Surrogate-model predictions

The Ge_C-Cl_i pair in cubic diamond (C) was studied in ML-estimated HSE06, where its fixed-charge binding energy for Ge_C(0) + Cl_i(0) → Ge_C–Cl_i(0) equals 0.13 eV.

The Ti-on-Zn substitution directly beside one Na atom in an interstitial position in wurtzite ZnO was studied in surrogate HSE06 (remark: shallow levels aren't counted), where its transition level above valence band (+2/+1) equals 2.32 eV.

The Cr_i defect as a nearest neighbour of Na substituting for Ca in cubic CaF2 was studied in estimated HSE06, where its binding energy when E_F lies at the conduction band's bottom equals -0.31 eV.

Within estimated r2SCAN, W atom at an interstitial site in charge state +6 in SnO [P4/nmm] (tetragonal) is found to have a migration enthalpy of 1.59 eV.

Within ML-estimated HSE06, the B_Si-In_Si pair in sinoite (Si2N2O) is found to have a complex binding energy, B_Si(-1) + In_Si(-1) → B_Si–In_Si(-2) of -0.49 eV.

The Ga_Si-N_i complex in silicon was studied in ML-estimated HSE06, where its charge-neutral pair binding energy equals 1.43 eV.

Within ML-predicted HSE06, Y occupying one B site in the first coordination shell of one Mo atom in place of a host B atom in zinc-blende BAs (remark: shallow levels aren't counted) is found to have a +1/0 ionization level above the VBM of 1.14 eV.

Within ML-predicted HSE06, a complex of substitutional carbon on the tellurium sublattice and titanium on the cadmium site in zinc-blende CdTe is found to have a binding energy of the neutral pair of 2.22 eV.

Within estimated HSE06, the nearest-neighbour configuration of Cl on the O sublattice and Y substituting for Ga in beta-Ga2O3 [C2/m] is found to have a binding energy (positive if they attract) (Fermi level at mid-gap) of -0.15 eV.

Ge at a Ga site beside B substituting for Ga in zinc-blende GaAs was studied in surrogate HSE06, where its neutral-state association energy equals -0.03 eV.

A complex of a F atom occupying an O site and Ga replacing a Si atom in HfSiO4 [I41/amd] was studied in ML-predicted HSE06, where its binding energy for all-neutral constituents equals 6.57 eV.

A F atom occupying an O site paired with Nb replacing a Zn atom in InGaZnO4 [P2/m] (an ordered alloy) was studied in ML-predicted HSE06 (remark: shallow levels aren't counted), where its thermodynamic charge transition level (+3/+2) from the valence band equals 2.26 eV.

Within ML-HSE06, substitutional S on the O site immediately neighbouring the N interstitial in α-Al2O3 (remark: shallow levels aren't counted) is found to have a ε(+4/+3) referenced to the valence band edge of 0.36 eV.

Ag on Si's site next to Li on Si's site in quartz (SiO2) [P3221] was studied in surrogate HSE06, where its defect-pair binding energy for Ag_Si(-2) + Li_Si(-1) → Ag_Si–Li_Si(-3) equals 0.6 eV.

Within estimated HSE06, Be at a site normally held by In as a nearest neighbour of one Fe atom in place of a host In atom in bixbyite In2O3 is found to have a binding energy of the complex formed via Be_In(+1) + Fe_In(+1) → Be_In–Fe_In(+2) of 0.22 eV.

An interstitial C atom as a nearest neighbour of a single Si atom replacing Hf in monoclinic HfO2 was studied in ML-HSE06 (remark: shallow levels aren't counted), where its transition level above valence band (0/-2) equals 3.72 eV.